Properties predicted by machine learning for possibly hypothetical materials (not first-principles results)

We ran ML-r²SCAN on CaY2B10O19 [C2] and found that its modulus of elasticity in shear is 55 GPa.

We ran ML-r²SCAN on ZrAg2S3 [C2/m] and found that its ion-clamped dielectric constant (r²SCAN) is 8.5.

When K2Hg2SeO3Cl4 [P-3m1] is calculated with ML-HSE06, the ε∞ is 3.04.

We ran ML-HSE06 on Ga2GeBr8 [C2/m] and found that its predicted energy gap is 3.56 eV.

We ran ML-r²SCAN on Bi6Ca3Sr19O13(112) surface [P-1] and found that its ionization energy is 2.40 eV.

We ran ML-r²SCAN on a-GeO2-ZrO2-TiO2 (16 mol% ZrO2 and 12 mol% TiO2, balance GeO2) (remark: a learned potential made the glass) and found that its static dielectric constant is 8.6.

We ran ML-r2SCAN with HSE06 band edges on PdPb2 on diamond(111) (remark: this method failed a lab check) and found that its n-type SBH is 4.05 eV.

When a Mo-for-Ir substitution (Mo_Ir) in Ir2GaBiS6 [P21/m] (under the most favorable growth conditions for the defect) is calculated with ML-r2SCAN with HSE06 band edges (remark: further charges may be stable), the formation energy (EF = Eg/2) is 1.04 eV.

When Cr3Al2V3O12 [Ia-3d] is calculated with ML-r2SCAN+U, the bulk elastic modulus is 211 GPa.

We ran ML-r2SCAN+rVV10 with HSE06 band edges on CuPd(110) on top of scheelite-structured CaWO4(112) and found that its n-type SBH is 1.68 eV.

We ran ML-r²SCAN on the Cu_Te + Te_Cu antisite pair in ZrNiCuTe3 [C2/m] (charge: 0) and found that its formation energy of a close antisite pair is 2.85 eV.

We ran ML-r²SCAN on Hf3Al [P63/mmc] and found that its average linear thermal expansion coefficient at 300 K is 7.4 ppm/K.

When Pt6InHf5 [Immm] is calculated with ML-r²SCAN, the predicted energy gap is 0.00 eV.

We ran ML-r²SCAN on HfZnN2 [P3m1] (temperature: 300) and found that its average lattice thermal conductivity κL at 300 K without isotope scattering (Boltzmann transport equation, r2SCAN) is 9.0 W/m-K.

When La4SiO8 [Pnma] is calculated with ML-HSE06, the predicted energy gap is 5.58 eV.

When a neutral Sc vacancy in ScW4C5 [P63/mmc] (Sc-rich) is calculated with ML-r²SCAN, the formation energy is 5.36 eV.

We ran ML-r²SCAN on Ru3Ti [Pm-3m] (remark: without LO-TO splitting) and found that its highest Γ-point phonon frequency is 231 cm⁻¹.

When GaSbTe [Pbam] is calculated with ML-r²SCAN, the ion-clamped dielectric constant (r²SCAN) is 10.9.

We ran ML-r²SCAN on HfAsH(11-22) surface [P-6m2] and found that its ionization energy is 4.57 eV.

We ran ML-r2SCAN on a learned potential's paths on migration of the Co vacancy in Co [P63/mmc] (path: the easiest) and found that its diffusion barrier is 0.76 eV.

We ran ML-r2SCAN+rVV10 on ZnLiRbTe2 [I-4m2] and found that its effective mass of holes is 0.77 m0.

We ran ML-r2SCAN+rVV10 on an In(001)/CuSe2(101) junction, coincidence cell 2 (remark: this method failed a lab check) and found that its work of separation per unit area is 1.04 J/m².

When a Mg-for-In substitution (Mg_In) in In2ZnSe2S2 [P1] is calculated with ML-r2SCAN+rVV10 with HSE06 band edges (remark: further charges may be stable), the (0/1−) thermodynamic transition level above the valence band edge is 0.36 eV.

When Ir4Tc3Si(110) surface [I4/mmm] is calculated with ML-r²SCAN, the surface energy σ is 2.75 J/m².